Estimated by a model fitted to DFT

Lu on Hf's site next to a vacancy of Hf in monoclinic HfO2 in P21/c was studied in ML-HSE06, where its association energy (positive if bound) for Lu_Hf^{1-} + V_Hf^{4-} ⇌ (Lu_Hf–V_Hf)^{5-} equals -0.67 eV.